Neural-network predictions for real and hypothetical materials (not calculations)

Calculations on a Sm contact on CdTe(110) with ML-r2SCAN with HSE06 band edges (remark: this method failed a lab check; 4f levels left out) yield a Schottky barrier to the conduction band of -0.18 eV.
With ML-r2SCAN with HSE06 band edges, we obtain for RhPb on CdSe(10-10) (remark: this method failed a lab check) a Schottky barrier to the conduction band of 0.03 eV.
Calculations on a Nb<sub>3</sub>Rh contact on AlN(0001) with ML-r2SCAN with HSE06 band edges (remark: this method failed a lab check) yield a Schottky barrier to the conduction band of 2.70 eV.
With ML-r2SCAN with HSE06 band edges, we obtain for a PdSn<sub>3</sub> contact on CdS(0001) (remark: this method failed a lab check) a Schottky barrier to the conduction band of 0.26 eV.
With ML-r2SCAN with HSE06 band edges, we obtain for PtCoO2 on AlGaN2(0001) (remark: this method failed a lab check) a Schottky barrier to the conduction band of 1.40 eV.
With ML-r2SCAN with HSE06 band edges, we obtain for an YNi contact on 6H-SiC(000-1) (remark: this method failed a lab check) a Schottky barrier to the conduction band of 1.53 eV.
With ML-r2SCAN with HSE06 band edges, we obtain for an YCo<sub>5</sub> contact on CdZnTe<sub>2</sub>(001) (remark: this method failed a lab check) a Schottky barrier to the conduction band of 0.50 eV.
With ML-r2SCAN with HSE06 band edges, we obtain for a TiRh<sub>3</sub> contact on AlAs(110) (remark: this method failed a lab check) a Schottky barrier to the conduction band of 0.85 eV.
Calculations on a Mg<sub>2</sub>Au contact on c-BN(110) with ML-r2SCAN with HSE06 band edges (remark: this method failed a lab check) yield a Schottky barrier to the conduction band of 2.22 eV.
With ML-r2SCAN with HSE06 band edges, we obtain for a W contact on AlGaN<sub>2</sub>(0001) (remark: this method failed a lab check) a Schottky barrier to the conduction band of 1.56 eV.
With ML-r2SCAN with HSE06 band edges, we obtain for a NbIr<sub>3</sub> contact on H-terminated diamond(111) (remark: this method failed a lab check) a Schottky barrier to the conduction band of 4.55 eV.
Calculations on a TaSn<sub>2</sub> contact on InAlP<sub>2</sub>(001) with ML-r2SCAN with HSE06 band edges (remark: this method failed a lab check) yield a Schottky barrier to the conduction band of 1.21 eV.